Estimates, from a fitted model

MnMoY / ML-estimated transverse sound velocity / 2.29 mm/μs
% Al$_{0.97}$W$_{0.03}$: ML-estimated bulk modulus K = 94 GPa
By comparison, the ML-estimated linear expansion coefficient of GaNaSi$_3$O$_8$ is 10 10⁻⁶/K.
Pt8W (ML-estimated highest zone-center phonon frequency: 174 cm-1)
Ag$_2$Cd has an ML-estimated melting point of 942 kelvin.
At ambient conditions the ML-estimated total thermal conductivity of Pt$_2$Sr$_3$O$_7$ is 13 W/(m K).
Hint: GeMnV has an ML-estimated formation enthalpy per atom of -0.32 eV/atom.
fwiw the ML-estimated ionisation potential of ScMnS$_2$ is 5.3 eV